About these data: all values are estimated by a machine-learned model of the named method and are neither calculated nor measured. Some random noise has been added.

For the binding energy (energy released when two neutral defects form a neutral pair) for the Ni interstitial captured by a vacancy on the As sublattice in In0.5Ga0.5As, with In and Ga in alternate (001) planes (the real alloy is mostly random), the ML-estimated HSE06 value is 1.8 eV.
Our ML-estimated HSE06 estimate of the binding energy (separated minus paired, all defects neutral) for the La monovacancy as a nearest neighbour of Sb occupying one O site in La2O3 is 4.1 eV.
The entry for the nearest-neighbour pair of one Re atom in place of a host Al atom and the H interstitial in rhombohedral LaAlO3 records the ML-estimated HSE06 binding energy (drop in energy from two distant neutral defects to one neutral pair) as about 1.13 eV.
Here the binding energy (neutral pair relative to its separate neutral parts, positive if bound) for ZnTe containing Ge at a site normally held by Zn and an extra Cu atom between lattice sites as nearest neighbours is given by ML-estimated HSE06 as about 1.2 eV.
Note that the ML-estimated HSE06 pair binding energy (neutral charge states, negative if unbound) for interstitial W paired with In substituting for La at nearest-neighbour distance in hexagonal La2O3 is about 2.33 eV.
Checked the ML-estimated HSE06 binding energy (neutral pair relative to its separate neutral parts, positive if bound) for one B atom in place of a host Ga atom with the S_i defect as its nearest neighbour in GaSb (F-43m) and got 0.99 eV.
For a system consisting of the 1NN complex of the Pd interstitial with one Al atom in an interstitial position in zinc-blende ZnS, the ML-estimated HSE06 neutral complex binding energy is 1.7 eV.
Q: What is the ML-estimated HSE06 binding energy (cost of moving the two defects far apart, all species neutral) for a defect pair in bixbyite Y2O3 with N at a site normally held by O next to an extra Mo atom between lattice sites? A: 4.4 eV.
For the nearest-neighbour pair of the O monovacancy and Ni on the Al sublattice in Al2O3 (C2/m), ML-estimated HSE06 gives the pair binding strength (energy by which the neutral pair lies below its separate neutral constituents) as 2.56 eV.
Within the ML-estimated HSE06 approximation, the pair binding strength (energy by which the neutral pair lies below its separate neutral constituents) for the nearest-neighbour configuration of Mn substituting for Al and the As monovacancy in zinc-blende AlAs takes the value 0.86 eV.
The entry for one P atom in place of a host Ti atom in the first coordination shell of a vacancy on the Sr sublattice in SrTiO3 (I4/mcm) (remark: all defects neutral) records the ML-estimated HSE06 pair binding energy as about 2.8 eV.
The defect binding energy (pair and separate parts all uncharged, positive means bound) for the 1NN complex of a single Na adatom with Te substituting for Se in monolayer MoSe2, according to ML-estimated HSE06, is about 0.5 eV.
ML-estimated HSE06 | an extra Ti atom between lattice sites immediately neighbouring a single Ag interstitial in rock-salt MgO | binding energy (separated minus paired, all defects neutral) | 3.3 eV
ML-estimated HSE06 | the Cl interstitial immediately neighbouring one Ge atom in place of a host W atom in WS2 (P63/mmc) | pair dissociation energy (energy needed to split the neutral pair into isolated neutral defects) | about 1.2 eV
For the pair binding energy for the nearest-neighbour configuration of the B_i defect and the Bi_O substitutional defect in monoclinic HfO2 (remark: all defects neutral), the ML-estimated HSE06 value is 1.5 eV.
